- SrV2O4(OH)4 in C2: ML-r2SCAN+rVV10 compression modulus 47 GPa
- BaSiF6(11-20) (R-3m) with a Zr3Al3C5(0001) (P6_3/mmc) overlayer: ML-r2SCAN+rVV10 (remark: this method failed a lab check) ideal work of separation (W_sep) 0.6 J m-2